Machine-learning estimates, not calculations

Within ML-estimated r2SCAN+rVV10, Ta2Ni(110)/Sr2Nb5O9(001) is found to have an interface separation energy of 2.88 J m-2.
P4/mbm Nb3Si2(110) on Fm-3m Pt(111) was studied in ML-estimated r2SCAN+rVV10, where its interface separation energy equals 5.61 J m-2.
Fddd TiSi2(001) on Pnnm FeSe2(001) was studied in ML-estimated r2SCAN+rVV10 (remark: this method failed a lab check: work of separation), where its interface separation energy equals 2.22 J m-2.
Imm2 Cu2SnTe3(010) on Pm-3m YPt3(100) was studied in ML-estimated r2SCAN+rVV10, where its interface separation energy equals 2.28 J m-2.
Within ML-estimated r2SCAN+rVV10, LaPb3(100)/Fe3Al2Si4(010) is found to have an interface separation energy of 2.06 J m-2.
Within ML-estimated r2SCAN+rVV10, SrY2O4(001)/GeAsSe(001) is found to have an interface separation energy of 0.46 J m-2.
Within ML-estimated r2SCAN+rVV10, Ga3PO7(11-20)/Ca4As2O(001) is found to have an interface separation energy of 2.5 J m-2.
Within ML-estimated r2SCAN+rVV10, P-6m2 WC(10-11) on I41/amd YPO4(110) (remark: this method failed a lab check: work of separation) is found to have an interface separation energy of 1.18 J m-2.
Within ML-estimated r2SCAN+rVV10, P21/m MoTe2(001) on Fm-3m NbN(100) is found to have an interface separation energy of 1.1 J m-2.
Pb(111) on Sn-terminated SrSnO3(010) (orthorhombic perovskite type) was studied in ML-estimated r2SCAN+rVV10 (remark: this method failed a lab check: a work of adhesion's change between two substrates), where its work of interfacial separation per unit area equals 0.94 J m-2.
MgCu2(111)/rhombohedral MoS2(0001) was studied in ML-estimated r2SCAN+rVV10 (remark: this method failed a lab check: work of separation), where its interface separation energy equals 0.95 J m-2.
P63/mmc Dy(10-10) on C2/m Nb6C5(11-1) was studied in ML-estimated r2SCAN+rVV10, where its interface separation energy equals 3.46 J m-2.
Within ML-estimated r2SCAN+rVV10, Cu15Si4(110)/NiAl(110) is found to have an interface separation energy of 3.12 J m-2.
Within ML-estimated r2SCAN+rVV10, Hf5Ge3(10-10)/ScSe(100) is found to have an interface separation energy of 1.89 J m-2.
Im-3m Fe(110) on Pnma Nb2C(100) was studied in ML-estimated r2SCAN+rVV10, where its interface separation energy equals 3.39 J m-2.
SrAg5(11-21)/Pt(111) was studied in ML-estimated r2SCAN+rVV10, where its interface separation energy equals 2.99 J m-2.